crystal & functional & remark & conduction band discontinuity ΔE$_{c}$ (positive if higher in the second layer) [eV] \\
\hline
SrTiO3/Na0.5Ag0.5TaO3 on KTaO3(001) & an ML model of a dielectric-dependent hybrid + spin-orbit coupling & this method failed a lab check & 0.2 \\
Sr$_{x}$Ca$_{1-x}$SnO$_{3}$ (x = 0.5)/La$_{x}$Y$_{1-x}$InO$_{3}$ (x = 0.5) on a (001) KNbO$_{3}$ substrate & an ML model of a dielectric-dependent hybrid + spin-orbit coupling & this method failed a lab check & 1.1 \\
β-(Al$_{x}$Ga$_{1-x}$)$_{2}$O$_{3}$ (x = 0.375)/β-Al$_{0.25}$In$_{0.5}$Ga$_{1.25}$O$_{3}$ on a (001) β-Al$_{1.25}$In$_{0.25}$Ga$_{0.5}$O$_{3}$ substrate & an ML model of a dielectric-dependent hybrid + spin-orbit coupling & this method failed a lab check & -0.9 \\
β-In0.5Ga1.5O3/β-Al0.25In0.5Ga1.25O3 on β-Ga2O3(001) & an ML model of a dielectric-dependent hybrid + spin-orbit coupling & this method failed a lab check & 0.1 \\
β-Al$_{x}$In$_{1-x}$GaO$_{3}$ (x = 0.75)/β-(Al$_{x}$Ga$_{1-x}$)$_{2}$O$_{3}$ (x = 0.375) on a (010) β-Al$_{0.25}$Ga$_{1.75}$O$_{3}$ substrate & an ML model of a dielectric-dependent hybrid + spin-orbit coupling & this method failed a lab check & 0.3 \\
CaZr$_{x}$Ti$_{1-x}$O$_{3}$ (x = 0.75)/AgTaO$_{3}$ on a (001) BiGaO$_{3}$ substrate & an ML model of a dielectric-dependent hybrid + spin-orbit coupling & this method failed a lab check & -0.9 \\
β-(Al$_{x}$Ga$_{1-x}$)$_{2}$O$_{3}$ (x = 0.75)/β-Al$_{0.75}$In$_{0.5}$Ga$_{0.75}$O$_{3}$ on a (001) β-Al$_{1.5}$In$_{0.25}$Ga$_{0.25}$O$_{3}$ substrate & an ML model of a dielectric-dependent hybrid + spin-orbit coupling & this method failed a lab check & -1.3 \\
KNbO$_{3}$/PbTiO$_{3}$ on a (001) GdScO$_{3}$ substrate & an ML model of a dielectric-dependent hybrid + spin-orbit coupling & this method failed a lab check & 0.5 \\
La$_{0.5}$Bi$_{0.5}$Ga$_{0.5}$In$_{0.5}$O$_{3}$/KTaO$_{3}$ on a (001) KTa$_{0.75}$Sb$_{0.25}$O$_{3}$ substrate & an ML model of a dielectric-dependent hybrid + spin-orbit coupling & this method failed a lab check & -1.0 \\
KSbO$_{3}$/NaSbO$_{3}$ on a (001) PrScO$_{3}$ substrate & an ML model of a dielectric-dependent hybrid + spin-orbit coupling & this method failed a lab check & 1.1 \\
β-AlIn$_{x}$Ga$_{1-x}$O$_{3}$ (x = 0.5)/β-Al$_{1.5}$In$_{0.25}$Ga$_{0.25}$O$_{3}$ on a (001) β-Al$_{0.5}$Ga$_{1.5}$O$_{3}$ substrate & an ML model of a dielectric-dependent hybrid + spin-orbit coupling & this method failed a lab check & 0.8 \\
β-(Al$_{x}$Ga$_{1-x}$)$_{2}$O$_{3}$ (x = 0.75)/β-AlIn$_{x}$Ga$_{1-x}$O$_{3}$ (x = 0.25) on a ($\bar{2}$01) β-Al$_{0.5}$Ga$_{1.5}$O$_{3}$ substrate & an ML model of a dielectric-dependent hybrid + spin-orbit coupling & this method failed a lab check & -0.6 \\